Surrogate-model predictions

surrogate HSE06 run on diamond-cubic Ge (Fd-3m), substitutional C on the Ge site in the first coordination shell of one Fe atom in an interstitial position finished: binding energy of the 0 complex = 0.11 eV
estimated HSE06 run on zinc-blende GaAs, Br on As's site next to Ga on As's site (remark: shallow levels aren't counted) finished: position of the +1/0 level above the VBM = 0.25 eV
estimated HSE06 run on β-Si3N4, Si on N's site next to Zn on Si's site finished: binding energy (positive if they attract) (Si_N(-1) + Zn_Si(-2) → Si_N–Zn_Si(-3)) = -0.72 eV
estimated HSE06 run on β-Ga2O3, Mo_Ga substitutional defect directly beside Cl on the O sublattice finished: association energy for Cl_O(+1) + Mo_Ga(+3) → Cl_O–Mo_Ga(+4) = -1.36 eV
ML-predicted HSE06 run on 3C-SiC (F-43m), Be_C-P_C complex finished: binding energy (positive if they attract) (Be_C(+1) + P_C(+1) → Be_C–P_C(+2)) = 0.04 eV
surrogate DFT-HSE06 run on cubic In2O3, vanadium at an interstitial site next to N at the O position finished: association energy ((N_{O}–vanadium_{i})••••• from N_{O}•• + vanadium_{i}•••, positive = bound) = -1.34 eV
estimated HSE06 run on 2H-MoS2, one Ta atom in place of a host Mo atom and an interstitial Be atom on neighbouring sites (remark: shallow levels aren't counted) finished: +1/0 ionization level above the VBM = 1.39 eV
ML-estimated HSE06 run on zinc-blende InP (F-43m), Al at a site normally held by In in the first coordination shell of the F interstitial finished: equilibrium binding energy at the valence band's top = 0.34 eV